These calculated values have been blurred a little, so none is exact

With approximate HSE06, we obtain for the As_N substitutional defect paired with substitutional F on the N site at nearest-neighbour distance in wurtzite GaN (P63mc) a binding energy of the complex formed via As_N(0) + F_N(+2) → As_N–F_N(+2) of 0.09 eV.
With approximate HSE06, we obtain for the Al_Ga-F_O pair in β-Ga2O3 (C2/m) a binding energy (positive if they attract) (Al_Ga(0) + F_O(+1) → Al_Ga–F_O(+1)) of -0.2 eV.
With approximate HSE06, we obtain for the N_O-Ta_Hf complex in polar orthorhombic HfO2 (Pca21) (remark: some electrons of N_O–Ta_Hf(-3) may be the host's own) an association energy for N_O(-1) + Ta_Hf(-2) → N_O–Ta_Hf(-3) of -0.36 eV.
With approximate HSE06, we obtain for a vacancy on the O sublattice and an empty O lattice site on neighbouring sites in α-Al2O3 a pair binding energy (v_O(-1) + v_O(0) → v_O–v_O(-1)) of 1.32 eV.
With approximate HSE06, we obtain for O replacing a N atom next to Zr at an Al site in wurtzite AlN (P63mc) a binding energy (positive if they attract) (O_N(-1) + Zr_Al(-1) → O_N–Zr_Al(-2)) of 1.53 eV.
Calculations on an O interstitial beside an O atom at an interstitial site in α-quartz SiO2 with approximate HSE06 yield a complex binding energy, O_i(-1) + O_i(0) → O_i–O_i(-1) of 1.7 eV.
Calculations on nitrogen at a carbon site paired with interstitial nitrogen in 4H-SiC with approximate HSE06 (remark: N_i can rearrange into a lower defect) yield a reaction energy gain for N_C(+1) + N_i(+1) → N_C–N_i(+2) of -0.22 eV.
Calculations on substitutional In on the Ga sublattice paired with N in place of one As atom in ZB GaAs with approximate HSE06 yield a binding energy (positive if they attract) (between neutral defects) of 0.45 eV.